A machine-learned model estimated all of the following values to approximate the stated functional; they are not calculations or measurements. Some random noise has been added.

Applied to ZnO (P63mc) containing an interstitial Co atom and an interstitial F atom as nearest neighbours, ML-HSE06 gives the pair dissociation energy (energy needed to split the neutral pair into isolated neutral defects) as 3.9 eV.
In the case of Re occupying one Ga site next to Co at a site normally held by Ga in GaAs, the pair binding energy (energy of the isolated neutral defects minus that of the neutral pair) from ML-HSE06 is 0.4 eV.
As for substitutional Re on the Al site and the Al interstitial side by side in AlN (P63mc), the pairing energy (isolated neutral defects minus neutral pair, positive if bound) with ML-HSE06 comes out at about 0.3 eV.
Question: For the P-on-Ga substitution and an interstitial Ti atom on neighbouring sites in wurtzite GaN, what is the binding energy (energy released when two neutral defects form a neutral pair) in ML-HSE06? Answer: 0.9 eV.
As for a pair of adjacent defects in Si3N4 comprising Cr substituting for Si and an interstitial Pd atom, the binding energy (energy released when two neutral defects form a neutral pair) with ML-HSE06 comes out at 4.1 eV.
